Estimates, from a fitted model

Columns: ML-estimated electronic dielectric constant; ML-estimated band gap [eV]; ML-estimated melting temperature [K]
Na4NiI2O8 = 3.1 3.2 980
Nb2O3 = 15 0.37 2133
InCl3 (C2/m) = 3.1 5.2 680
Rb2Zr2Cr2O11 = 3.6 2.2 1310
YFeGe3O9 = 3.5 2.9 1498
C0.02N0.98 = 1.8 7.5 83.3
S8SnV4 = 13 0.24 1527
RbFe(WO4)2 = 3.5 2.5 1342
MgSnP2 = 7.9 1.9 1190
Ca2Eu2Se3O14 = 3.2 3.1 1363
GeSi0.6Ti0.4O3 = 4.0 2.9 1101
NaGd3Ge2O9 = 3.6 5.2 1837
Al0.12Ga0.38In0.5P0.9As0.1 = 9 1.9 1310
Mg2C = 7.7 1.6 1838
HfCoF6 (R-3) = 2.0 4.6 1110
Li2Sn3S7 = 6.1 1.9 1031
Cd2Si = 17 0.51 854
Fe0.64Cu0.36Sc2S4 = 7.3 1.2 1624
K3Mg4SnP5 = 6.4 1.7 1243
Na2SiI2O8 = 3.1 4.4 848
Hf0.88Y0.12O1.9 = 4.4 5.7 2464
NaGaF4 = 1.9 8.6 960
BN0.5P0.5 = 6.9 2.7 1997
CrAsSe4 = 11 0.74 913
La2FeCoSn3O12 = 4.5 2.4 1754
Cs3Zn3AsP2 = 7.3 1.3 1169
La3Zn5GeAs3O7 = 7.3 1.5 1664
BaMnTi2O6 (P42mc) = 5.2 2.4 1733
NiP2S5 = 6.8 1.8 916
Zr0.99Mn0.01S2 = 7.8 1.9 1705
Ge2Sb4SeS7 = 11 1.5 832
Pb0.4Ba0.6Se = 7.7 1.5 1410